Estimates for ideal, clean interfaces

- monoclinic Pd<sub>5</sub>B<sub>2</sub>(100) with an orthorhombic Cu<sub>3</sub>Sn(100) overlayer: ML-r2SCAN+rVV10 ideal work of separation (W<sub>sep</sub>) 2.84 J m-2
- cubic BaO(100) with a cubic GeTe(100) overlayer: ML-r2SCAN+rVV10 ideal work of separation (W<sub>sep</sub>) 0.59 J m-2
- trigonal Ta<sub>2</sub>C(01-11) with a hexagonal WN(0001) overlayer: ML-r2SCAN+rVV10 ideal work of separation (W<sub>sep</sub>) 5.48 J m-2
- trigonal CaMg<sub>2</sub>As<sub>2</sub>(0001) with a rhombohedral Ba<sub>3</sub>As<sub>2</sub>O<sub>8</sub>(0001) overlayer: ML-r2SCAN+rVV10 ideal work of separation (W<sub>sep</sub>) 0.6 J m-2